A fitted model's guesses for materials that may not exist (not simulated directly):

Compound  Symmetry  System  Functional  kL (no isotope scattering) [W/m-K]
tetragonal P2SrTe8Th  P42/mbc  at 300 K  ML-r2SCAN+rVV10  0.59
CdBeSe2  I-42d  at 300 K  ML-r2SCAN meta-GGA  7.5
triclinic C10H15Cl2CrO  P-1  at 300 K  ML-r2SCAN meta-GGA  1.46
Cs2Mg2S3  P21/c  at 300 K  ML-r2SCAN meta-GGA  0.85